Rough figures, taken from calculations and perturbed at random.

Density functional theory with approximate HSE06 puts the metastable charge-state transition level (2+/1+) under the CBM for B on Ga's site next to interstitial Ga in wurtzite GaN (P63mc) at 2.29 eV.
For the Al(Ge)–N(O) center in argutite (germanium dioxide), the metastable charge-state transition level (1+/0) under the CBM expected from approximate HSE06 is about 2.62 eV.
For the metastable charge-state transition level (1+/0) under the CBM for the C(N)–V(Ga) center in hexagonal gallium nitride (remark: C_N–v_Ga(0) can rearrange into a lower defect; C_N–v_Ga can rearrange into a lower defect), the approximate HSE06 value is 2.21 eV.
Q: What is the approximate HSE06 metastable charge-state transition level (5+/4+) under the CBM for Ti on Hf's site next to interstitial N in monoclinic HfO2 (P21/c) (remark: Ti_Hf–N_i(+5) may not be converged; Ti_Hf–N_i can rearrange into a lower defect)? A: about 6.0 eV.
The approximate HSE06 metastable charge-state transition level (3+/2+) under the CBM for the Ga(Zn)–V(O) center in InGaZnO₄ (IGZO) (P2/m, ordered arrangement of the alloy atoms) is 1.3 eV.
For the Al(Si)–Hᵢ center in sinoite (disilicon dinitride oxide), we find the approximate HSE06 metastable charge-state transition level (1−/2−) under the CBM to be 2.64 eV.
Note that the approximate HSE06 metastable charge-state transition level (2+/1+) under the CBM for Zn on Ga's site next to a vacancy of As in CuAu-I ordered InGaAs2 (P-4m2, an ordered alloy) is 0.4 eV.
For the metastable charge-state transition level (1−/2−) under the CBM for the Na(Mg)–Hᵢ center in rock-salt magnesium oxide, the approximate HSE06 value is about 1.9 eV.
The entry for the Ca(Hf)–Fᵢ center in monoclinic hafnium oxide (P2₁/c) (remark: Ca_Hf–F_i(-1) can rearrange into a lower defect; the host may rearrange around Ca_Hf–F_i(-1); Ca_Hf–F_i can rearrange into a lower defect) records the approximate HSE06 metastable charge-state transition level (1−/2−) under the CBM as about 3.66 eV.
Entry for the La(Hf)–Si(Hf) center in monoclinic hafnium oxide (remark: some electrons of La_Hf–Si_Hf(-3) may be the host's own): approximate HSE06 metastable charge-state transition level (2−/3−) under the CBM = 0.58 eV.
If approximate HSE06 is used for the C(O)–Y(Hf) center in monoclinic hafnium oxide (P2₁/c), the resulting metastable charge-state transition level (0/1−) under the CBM is 2.5 eV.
The approximate HSE06 value of the metastable charge-state transition level (3+/2+) under the CBM for the C(O)–Hᵢ center in ordered Hf₀.₅Zr₀.₅O₂ (Pc, ordered arrangement of the alloy atoms) is about 2.58 eV.
Based on approximate HSE06, the metastable charge-state transition level (2+/1+) under the CBM for the Sn(Ga)–V(Ga) center in β-gallium oxide (C2/m) (remark: Sn_Ga–v_Ga(+2) can rearrange into a lower defect; the host may rearrange around Sn_Ga–v_Ga(+2); Sn_Ga–v_Ga can rearrange into a lower defect) is estimated at 2.8 eV.
Question: For the Al(Ga)–C(O) center in beta-gallium oxide (C2/m) (remark: Al_Ga–C_O(+2) has rearranged away from the named sites; the host may rearrange around Al_Ga–C_O(+2)), what is the metastable charge-state transition level (2+/1+) under the CBM in approximate HSE06? Answer: about 1.1 eV.
With the approximate HSE06 functional, the metastable charge-state transition level (0/1−) under the CBM for S on O's site next to interstitial O in α-quartz SiO2 (P3221) works out to about 1.8 eV.
[approximate HSE06] The metastable charge-state transition level (1+/0) under the CBM for the As(Te)–As(Te) center in zinc-blende cadmium telluride (remark: the host may rearrange around As_Te–As_Te(0); a lower state of As_Te–As_Te(+1) may be missing) is about 1.3 eV.
